Compound	Functional	Remark	Static k value
melt-quenched amorphous Si-La-Zr-O-N (cation ratio Si:La:Zr = 54:31:15, N/(N+O) = 0.14)	ML-r2SCAN	a learned potential made the glass	13.6
amorphous Al32Ag15S53	ML-r2SCAN	a learned potential made the glass	10.4
melt-quenched amorphous Pb0.46B0.44Si0.1Ox	ML-r2SCAN	a learned potential made the glass	13.0
melt-quenched amorphous Sb–Te–Se (27 at.% Sb, 45 at.% Te and 28 at.% Se)	ML-r2SCAN	a learned potential made the glass	37.9
melt-quenched amorphous Si-Ca-O-N (cation ratio Si:Ca = 56:44, N/(N+O) = 0.05)	ML-r2SCAN	a learned potential made the glass	8.4
melt-quenched amorphous Pb0.65Ge0.28In0.07Ox	ML-r2SCAN	a learned potential made the glass	17.3
amorphous Pb79Si14Fe7 oxide	ML-r2SCAN	a learned potential made the glass	18.1
a-Fe–In (85 at.% Fe and 15 at.% In)	ML-r2SCAN	a learned potential made the glass	14.2